Neural-network predictions for possibly hypothetical materials (not simulated directly):

Calculations on Sc₂Te₂Se (Immm, #71) with ML-r2SCAN+rVV10 yield a plasma frequency of 1.17 eV.

With ML-DFT (r2SCAN), we obtain for the neutral point defect Vac_O in Sr₂V₂O₇ (I2₁3, #199) (in the oxygen-rich limit) an energy of formation of 4.71 eV.